Output of a DFT surrogate for materials that may not exist

With ML-r2SCAN, we obtain for Ag5Sn3 (space group No. 1) a fraction of daylight transmitted by a 10-nm-thick film of 20.2 %.
Calculations on YMgSb2 (space group No. 123) with ML-r2SCAN yield a fraction of daylight transmitted by a 10-nm-thick film of 36.2 %.